# Predictions of a model fitted to DFT for real and hypothetical materials (not calculations)

ML-r2SCAN gives In2Sr3TeO9 (space group P-3m1) a hole effective mass mh* of 1.9 m_0. ML-HSE06 gives P on S's site in ZrSnS3 (space group Pnma) (remark: further charges may be stable) a (0/-) level relative to the valence band maximum of 0.3 eV. ML-r2SCAN+rVV10 with HSE06 band edges gives the YTaO4 (11-1) [P2/c]/RbCaF3 (100) [Pm-3m] heterojunction a valence band discontinuity ΔEv (positive if higher in the film) of 2.2 eV. ML-RPBE predicts that a (100)-oriented surface of zinc cobaltite (space group Fd-3m) has a RPBE adsorption energy of O of 2.1 eV. ML-HSE06 predicts that a Sb-for-Se substitution in ordered GeTe0.5Se0.5 (space group R3m) (remark: further charges may be stable) has a (0/-) level relative to the valence band maximum of 0.0 eV. ML-r2SCAN gives amorphous Na67Mg23Al10 oxide (remark: a learned potential made the glass) a static relative permittivity εr of 9. ML-HSE06+SOC gives the interface of Hg0.5625Zn0.3125Mg0.125Se with Cd0.6875Mg0.3125S0.75Te0.25 grown on GaAs(001) (remark: this method failed a lab check) a valence band discontinuity ΔEv (positive if higher in the first layer) of 0.2 eV. ML-r2SCAN+rVV10 with HSE06 band edges predicts that the CdCN2 (01-12) [R-3m]/As2Te3 (201) [C2/m] heterojunction has a valence band discontinuity ΔEv (positive if higher in the film) of -0.4 eV. ML-r2SCAN predicts that Al4CoLa (space group Pmma) has a formation energy from the elements of -0.5 eV per atom. ML-r2SCAN+rVV10 predicts that Y2LaCaTe4 (space group P2/m) has an estimated bandgap of 0.0 eV. ML-r2SCAN gives the (210) surface of HfNi (space group Pm-3m) a WF of 3.8 eV. ML-r2SCAN+rVV10 gives glassy AsSbTeSe (atomic ratio As:Sb:Te:Se = 47:9:29:15) (remark: a learned potential made the glass) a modulus of elasticity of 20 GPa. ML-r2SCAN predicts that a (10-11)-oriented surface of Ir2Y (space group P31m) has a WF of 3.3 eV. ML-r2SCAN predicts that the (010) surface of C5H4N4S (space group Ibam) has a surface energy σ of 0.1 J m-2. an ML model of a dielectric-dependent hybrid+SOC gives the interface of La0.5Bi0.5ScO3 with LaScO3 grown on KTaO3(001) (remark: this method failed a lab check) a conduction band discontinuity ΔEc (positive if higher in the second layer) of 1.5 eV. ML-r2SCAN+rVV10 gives glassy Si13.8Sn13.4Mg3.9In4.2O64.7 (remark: a learned potential made the glass) a volumetric mass density of 4.6 g cm⁻³.